formula  symmetry  case  functional  remark  result
MgGeS3  C2/m, no. 12  (110) slab  ML-r²SCAN  -  surface energy per unit area 0.31 J/m2
MgS1−xTex (x = 0.875)–CdS0.1875Se0.125Te0.6875 heterointerface, pseudomorphic on CdSe0.25Te0.75(110)  -  -  ML-HSE06 with spin–orbit coupling  this method failed a lab check  conduction band offset ΔE_c (positive if lower in MgS0.125Te0.875) -1.17 eV
Zr2Pd deposited on 6H-SiC(000-1)  -  -  ML-r²SCAN with HSE06 band edges  this method failed a lab check  electron barrier height 0.96 eV
CuAc2Rb3S4  R-3m, no. 166  -  ML-r²SCAN  -  predicted band gap 1.58 eV
Na7SbO6  R3  -  ML-r²SCAN  -  ΔH_f -1.61 eV atom⁻¹
CrMgSrF7  P21/c, no. 14  -  ML-r²SCAN+U+rVV10  -  ΔH_f -3.65 eV atom⁻¹
a-(TiO2)0.6(Sc2O3)0.176(HfO2)0.224  -  -  ML-r²SCAN+rVV10  a learned potential made the glass  dens. 5.10 g/cm³
Y3PdZr4  Pmma, no. 51  -  ML-r²SCAN  -  ΔH_f -0.15 eV atom⁻¹